Estimated by a model fitted to DFT

{"formula": "theta-Al2O3", "sg": "C2/m", "case": "S on O's site next to interstitial Be", "xc": "estimated HSE06", "remark": "shallow levels aren't counted", "(2+/0) thermodynamic transition level above the valence band edge [eV]": 4.89}
{"formula": "anatase (titanium dioxide)", "case": "Li interstitial defect paired with a Co interstitial defect (Liᵢ–Coᵢ)", "xc": "ML-HSE06", "binding energy of the complex (Coᵢ (q = +3) + Liᵢ (q = +1) ⇌ (Coᵢ–Liᵢ) (q = +4), positive if bound) [eV]": -0.13}